Surrogate-model predictions for possibly hypothetical materials (not calculations)

| crystal | symmetry | functional | remark | result |
|---|---|---|---|---|
| Ni2Ge/3C-SiC (110) interface | - | ML-DFT (r2SCAN) | - | interface energy E_int 1.93 J m⁻² |
| trigonal MgCl2 (0001)/orthorhombic AlGaN2 (100) [wurtzite (11-20)] junction | - | ML-r2SCAN+rVV10 | this method failed a lab check | interfacial work of separation 0.27 J m⁻² |
| a-Te57Ge40P3 | - | ML-DFT (r2SCAN) | a learned potential made the glass | static dielectric constant ε0 30.0 |
| Ho2O2Se | P-3m1, trigonal | ML-DFT (r2SCAN) | - | optical dielectric constant 5.14 |